Rough figures, taken from calculations and perturbed at random

formula, space group, case, functional, remark, result
GaN, -, complex formed by the Ga vacancy and substitutional O on the N site (V_Ga–O_N), approximate hybrid DFT (HSE06), -, Eb for O_N^{+1} + V_Ga^{-2} -> (O_N–V_Ga)^{-1} (energy cost of separating the pair) 1.9 eV
monoclinic HfO2, -, complex formed by the O vacancy and substitutional W on the Hf site (V_O–W_Hf), approximate hybrid DFT (HSE06), -, Eb for W_Hf^{+1} + V_O^{+2} -> (W_Hf–V_O)^{+3} (energy cost of separating the pair) -0.21 eV
α-quartz SiO2, P3221, As on Si's site next to interstitial O, approximate hybrid DFT (HSE06), -, Eb for neutral pair from neutral constituents (energy cost of separating the pair) 1.88 eV
α-Al2O3, R-3c, Ga on Al's site next to a vacancy of O, approximate hybrid DFT (HSE06), some electrons of Ga_Al(-2) may be the host's own, Eb for Ga_Al^{-2} + V_O^{0} -> (Ga_Al–V_O)^{-2} (energy cost of separating the pair) 1.66 eV
HfSiO4, I41/amd, Al on Si's site next to Al on Si's site, approximate hybrid DFT (HSE06), the host may rearrange around Al_Si–Al_Si(+1), donor level (0/+1) above Ev 0.44 eV
Ge, Fd-3m, "S migration by the interstitial mechanism, diamond-cubic, charge 0", approximate hybrid DFT (HSE06), -, ΔEm for 3D migration 1.46 eV
4H-CSi, P6_3mc, complex formed by substitutional Cl on the C site and substitutional Al on the Si site (Cl_C–Al_Si), approximate hybrid DFT (HSE06), -, Eb for Al_Si^{-1} + Cl_C^{-1} -> (Al_Si–Cl_C)^{-2} (energy cost of separating the pair) 0.26 eV
monoclinic HfO4Zr, Pc, "Pd_i migration, ordered ferroelectric, +2 charge state", approximate hybrid DFT (HSE06), -, [1 0 0] migration barrier 2.34 eV
cubic GeSi, F-43m, "Zn_i migration, ordered zinc-blende, +2 charge state", approximate DFT (r2SCAN), -, ΔEm for 3D migration 0.65 eV
AlN, -, complex formed by substitutional Hf on the Al site and substitutional Hf on the Al site (Hf_Al–Hf_Al), approximate hybrid DFT (HSE06), -, acceptor level (-1/0) above Ev 5.11 eV
MgO, -, complex formed by H in an interstitial position and substitutional Ti on the Mg site (H_i–Ti_Mg), approximate hybrid DFT (HSE06), -, triple donor level (+2/+3) above Ev 2.53 eV
monoclinic GaInO4Zn, P2/m, "As_i migration, ordered crystalline, +3 charge state", approximate DFT (r2SCAN), -, [0 1 0] migration barrier 1.56 eV